Approximate values from a learned model for real and hypothetical materials.

Task: estimate the ML-r2SCAN result for Y2ScAg3Ga4 [#115].
Answer: interband part of Im ε(ω) at a photon energy of 5 eV 7.06

Q: What does ML-r2SCAN give for VIrGa [#160]?
A: The absolute DOS spin polarization at EF is 7.8 %.

Q: What does ML-r2SCAN give for La2Ru [#136]?
A: The width of the photon-energy range with hyperbolic dispersion is 0.000 eV.

Q: What does ML-r2SCAN+rVV10 give for Sr9Y3N2 [#164]?
A: The lowest free-carrier plasma energy is 1.21 eV.

Q: What does ML-r2SCAN shifted to the HSE06 gap give for Rb2TeF6 [P63mc]?
A: The refractive index perpendicular to the c axis at 589 nm is 1.58.

Task: estimate the ML-r2SCAN+rVV10 shifted to the HSE06 gap result for C12H9BrCl2Se2O4 [P-1].
Answer: estimated E_onset − Eg 0.065 eV

Q: What does ML-r2SCAN+rVV10 with HSE06 band edges give for silicon at the gallium position (SiGa) in CdGaSbSe [#160] (in the growth that favours it most) (remark: further charges may be stable)?
A: The formation energy in the -1 charge state with the Fermi level at the valence band maximum is 2.75 eV.

Task: estimate the ML-r2SCAN result for SrPd6Sb4 [#187].
Answer: root-mean-square Fermi velocity 5.36 ×10⁵ m/s

Task: estimate the ML-r2SCAN with HSE06's shift result for amorphous La0.78Hf0.22O1.61 (remark: a learned potential made the glass; this method failed a lab check).
Answer: refractive index at a wavelength of 633 nm 2.075

Task: estimate the ML-r2SCAN result for Ta6CoSb6RhAu4 [#35].
Answer: tensile modulus 135 GPa

Task: estimate the ML-r2SCAN result for CdAu2(SO4)4 [Fdd2].
Answer: k²_max (thickness-shear mode) 0.9 %

Task: estimate the ML-r2SCAN+U result for PrCrGeO5 [#55].
Answer: E(VB) − E(VB−1) in the spin channel of the valence-band maximum 0.001 eV

Q: What does ML-HSE06 give for SrZnSiS4 [Ama2]?
A: The estimated minimum direct band gap is 4.17 eV.

Q: What does ML-DD-r2SCANH with spin-orbit coupling give for LiLaSe2 [#166]?
A: The difference between the lowest direct and fundamental band gaps (E_dir − Eg) in DD-r2SCANH is 0.737 eV.

Q: What does ML-r2SCAN give for LuYGe [#99]?
A: The D_calc is 7.32 g/cc.

Task: estimate the ML-r2SCAN+U and HSE06 result for YWO4 [#5].
Answer: ε0 − ε∞ 17.0